# Neural-network predictions (not calculations)

[ML-HSE06, on the structure from r2SCAN+U] triclinic Ba2CoGe2O7 (P-1): electronic permittivity = 3.09
[ML-HSE06, on the structure from r2SCAN] monoclinic V2O3(SeO3)2 (P21/c): electronic permittivity in HSE06 = 4.32